| Formula | Theory | GB segregation free energy [eV] |
|---|---|---|
| H in Ag at 600 K | ML-r²SCAN | 0.00 |
| Mg in Al at 900 K | ML-r²SCAN | -0.31 |
| strontium in platinum at 550 K | ML-r²SCAN | -1.52 |
| platinum in titanium at 600 K | ML-r²SCAN | -0.42 |
| antimony in hexagonal close-packed cobalt at 750 K | ML-r²SCAN | -0.59 |
| oxygen in tungsten at 600 K | ML-r²SCAN | -3.16 |
| antimony in nickel at 700 K | ML-r²SCAN | -0.73 |
| rhenium in copper at 450 K | ML-r²SCAN | -0.27 |
| platinum in cobalt at 650 K | ML-r²SCAN | -0.30 |
| mercury in hexagonal close-packed cobalt at 800 K | ML-r²SCAN | -0.62 |
| Ba in Ta at 450 K | ML-r²SCAN | -1.71 |
| potassium in iridium at 800 K | ML-r²SCAN | -2.09 |
| nitrogen in tantalum at 550 K | ML-r²SCAN | -1.31 |
| palladium in titanium at 400 K | ML-r²SCAN | -0.33 |
| cadmium in tantalum at 500 K | ML-r²SCAN | -0.43 |
| fluorine in rhodium at 800 K | ML-r²SCAN | -1.35 |
| osmium in gold at 550 K | ML-r²SCAN | -0.10 |
| manganese in copper at 500 K | ML-r²SCAN | -0.24 |
| antimony in copper at 700 K | ML-r²SCAN | -0.72 |
| fluorine in rhodium at 650 K | ML-r²SCAN | -1.38 |
| rhodium in cobalt at 600 K | ML-r²SCAN | -0.23 |
| cadmium in tantalum at 700 K | ML-r²SCAN | -0.41 |
| ruthenium in aluminum at 900 K | ML-r²SCAN | -0.47 |
| Re in Al at 900 K | ML-r²SCAN | -0.29 |